Neither calculated nor measured, every value below is a machine-learned model's estimate of what the named method would find. Some random noise has been added.

ML-predicted r2SCAN relaxed work of separation for an interface holding an amount of O equivalent to 0.12 ML between Cr(110) and orthorhombic perovskite-type LaScO3(100) (remark: not checked against measurements): 1.95 J/m².
In this work, the neutral complex binding energy for the Zr_i defect immediately neighbouring an interstitial Ti atom in InP (F-43m) at the ML-predicted HSE06 level is 0.50 eV.
The ML-predicted HSE06 functional places the interstitial detachment energy (cost of moving the added interstitial far from the cluster, all species neutral) for B at an interstitial site attached to a dopant-vacancy complex of composition SiV in Ge (Fd-3m) at 5.77 eV.
Estimated bulk-to-interface transfer energy (dopant energy at the best interface site minus that in the semiconductor) for a single Al atom replacing Si at the boundary between Si(001) and a film of VGe2 (CrSi2 type) (remark: an idealized interface) (ML-predicted r2SCAN): -1.6 eV.
Method: ML-predicted HSE06; property: pairing energy (isolated neutral defects minus neutral pair, positive if bound); structure: one Ag atom in an interstitial position adjacent to the Zn interstitial in Si; value: 0.64 eV.
Entry for a single Sb atom replacing Se and the Ni interstitial side by side in bulk 2H-WSe2 (remark: all defects neutral): ML-predicted HSE06 pair binding energy = 1.58 eV.
With exchange and correlation described by ML-predicted HSE06, the binding energy (drop in energy from two distant neutral defects to one neutral pair) for a single S interstitial with an extra C atom between lattice sites as its nearest neighbour in germanium is 1.2 eV.
Question: For substitutional Bi on the Si site sitting between the PdCu3 film and the Si(111) surface (remark: an idealized interface), what is the segregation energy per atom (most stable interface position minus a position inside the semiconductor) in ML-predicted r2SCAN? Answer: -1.55 eV.
Going by ML-predicted r2SCAN, the segregation energy (negative when the best interface site is more stable than a site inside the semiconductor) for a single Mg atom replacing Si placed at the Pt2Si (ThH2 type)-on-SiGe(001) interface (remark: an idealized interface) should be -1.3 eV.
System: the Zn_Si substitutional defect at the interface that Si(001) forms with La (fcc) (remark: an idealized interface); functional: ML-predicted r2SCAN; energy of segregation (dopant at the optimal interface site minus dopant in the semiconductor): -2.3 eV.
Estimated binding energy (cost of moving the two defects far apart, all species neutral) for interstitial Ru and W at a site normally held by In in adjacent positions in the In2O3 (Ia-3) lattice (ML-predicted HSE06): 0.0 eV.
The short answer is that the ML-predicted HSE06 association energy (energy released on pairing, with all species neutral) for substitutional Be on the Zn site as a nearest neighbour of Zr on the Zn sublattice in zinc-blende ZnSe is about 0.5 eV.
This section concerns CaF2 with the Sr_Ca substitutional defect sitting right next to Re on the Ca sublattice, whose neutral-pair binding energy (positive when the pair is more stable than its separate neutral parts) in ML-predicted HSE06 is 1.32 eV.
If ML-predicted r2SCAN is used for an interface holding Mn at an areal density of 4.3 nm^-2 between Sr(001) and BaO-ended BaZrO3(001) (cubic perovskite structure) (remark: not checked against measurements), the resulting work of separation is 0.4 J/m².
Turning to the Ag(001)/Al-ended 211 MAX-type Ti2AlN(0001) stack with 5.5 B atoms per square nanometre between the layers (remark: this method has passed no lab check, and failed one on pairs that react), the ML-predicted r2SCAN+rVV10 interfacial work of separation amounts to 1.45 J/m2.
For the binding energy (separated minus paired, all defects neutral) for SiGe (F-43m) with substitutional Sn on the Ge site sitting right next to the Pt interstitial, the ML-predicted HSE06 value is 0.5 eV.
